# Neural-network predictions for known or invented materials (not first-principles results)

| Formula | Space group | Method | Estimated band gap Eg [eV] |
|---|---|---|---|
| trigonal Mn3Fe6Co3Sn8Ge4 | P3m1 | ML-hybrid DFT (HSE06) | 0.00 |
| Zn2Sn5Te8 | R-3m | ML-evGW0 | 0.31 |
| rhombohedral Y7Zr8N16 | R-3m | ML-hybrid DFT (HSE06) | 0.00 |
| monoclinic Rb2TeS3 | P21/c | ML-hybrid DFT (HSE06) | 3.35 |